Estimates for ideal, clean interfaces

a film of Fm3̄m TaC(100) on Fm3̄m Co₂MnAl(100) was studied in ML-predicted r²SCAN+rVV10, where its W_sep equals 3.2 J m-2.